Estimates, from a fitted model

# ML-estimated unit-cell parameter a [Å]; ML-estimated volume per atom [Å³ per atom]; ML-estimated bulk modulus [GPa]; ML-estimated heat of formation [eV/atom]
CuIr<sub>2</sub> (P6<sub>3</sub>/mmc, No. 194) 2.895 13.6 265 0.05
CuIr<sub>2</sub>Te<sub>3.82</sub>S<sub>0.18</sub> (P-3m1, No. 164) 6.88 23 75 -0.28
LaBi2Se3 (P-3m1) 4.404 29 50 -0.99
CuRhMnSn (F-43m, No. 216) 6.36 15.1 133 -0.34